Surrogate-model predictions

ML-estimated r²SCAN+rVV10 gives cubic LuMg(111)/fluorite-type NiSi2(111) a work of separation (WoS) of 2.8 J m-2.
ML-estimated r²SCAN+rVV10 gives R-3m MoB2(10-11) on P63mc InN(10-10) (remark: this method failed a lab check: work of separation) a work of separation (WoS) of 2.8 J m-2.
ML-estimated r²SCAN+rVV10 gives rutile CoF2(110)/cubic CdTe(110) a work of separation (WoS) of 0.7 J m-2.
ML-estimated r²SCAN+rVV10 gives hexagonal Ti3Se4(10-10)/trigonal Cs2PtC2(11-20) (remark: this method failed a lab check: work of separation) a work of separation (WoS) of 1.6 J m-2.
ML-estimated r²SCAN+rVV10 predicts that pyrochlore La2Zr2O7(110)/orthorhombic YF3(101) has a work of separation (WoS) of 0.7 J m-2.
ML-estimated r²SCAN+rVV10 gives P4/mmm MnPt(001) on P63mc BeO(0001)A (remark: this method failed a lab check: work of separation) a work of separation (WoS) of 1.9 J m-2.
ML-estimated r²SCAN+rVV10 predicts that cubic Mo3Si(100)/hexagonal Nb3S4(10-10) has a work of separation (WoS) of 2.4 J m-2.
ML-estimated r²SCAN+rVV10 gives P-3m1 Co2AlSi2(0001) on P63/mmc TiSe(10-10) a work of separation (WoS) of 1.3 J m-2.
ML-estimated r²SCAN+rVV10 predicts that tetragonal CuAu(101)/orthorhombic Nb2B3(111) has a work of separation (WoS) of 2.8 J m-2.
ML-estimated r²SCAN+rVV10 predicts that cubic Rb2O(111)/tetragonal TlSe(100) has a work of separation (WoS) of 0.5 J m-2.
ML-estimated r²SCAN+rVV10 gives hexagonal MoC(10-11)/cubic ZnSe(110) (remark: this method failed a lab check: work of separation) a work of separation (WoS) of 1.5 J m-2.
ML-estimated r²SCAN+rVV10 gives tetragonal Nb4N5(100)/rock-salt TbAs(100) a work of separation (WoS) of 1.5 J m-2.
ML-estimated r²SCAN+rVV10 gives Fd-3m LiZn(110) on P-62m TaN(11-20) a work of separation (WoS) of 2.2 J m-2.
ML-estimated r²SCAN+rVV10 gives Fmmm Cs2P3(001) on P-3m1 TiS2(0001) a work of separation (WoS) of 0.4 J m-2.
ML-estimated r²SCAN+rVV10 predicts that bcc Na(110)/cubic La(110) has a work of separation (WoS) of 0.8 J m-2.
ML-estimated r²SCAN+rVV10 predicts that cubic ZrRu(110)/ε-Cu15Si4(100) has a work of separation (WoS) of 3.8 J m-2.